Estimated by a model fitted to DFT

hexagonal Co (10$\bar{1}$1) on top of monoclinic MoO$_2$ (10$\bar{1}$) by ML-r2SCAN+rVV10 → work per unit area to separate the interface into two free surfaces 2.15 J/m2
Cu$_2$GeTe$_3$ (101) on top of NbGa$_3$ (101) by ML-r2SCAN+rVV10 → work per unit area to separate the interface into two free surfaces 1.64 J/m2
ZrTe$_5$ (010) on top of Si (111) by ML-r2SCAN+rVV10 (remark: this method failed a lab check: work of separation) → work per unit area to separate the interface into two free surfaces 0.9 J/m2
TiSi$_2$ (010) (Cmcm) on top of TiSe$_2$ (0001) by ML-r2SCAN+rVV10 → work per unit area to separate the interface into two free surfaces 1.53 J/m2